# Output of a DFT surrogate for known or invented materials

* Li₂CaF₄ [P2₁/c, #14]: ML-DFT-r2SCAN r2SCAN gap without the coupling 8.24 eV
* TiCoIrZn [F4̄3m, #216]: ML-DFT-r2SCAN universal anisotropy index 1.25
* Ge9H10SbNO4 [P-1]: ML-r2SCAN+rVV10 shifted to the HSE06 gap Abbe number 9.2
* KGeSiP₃ [Cm, #8], 300 K: ML-DFT-r2SCAN tunnelling percent of conductivity 2.9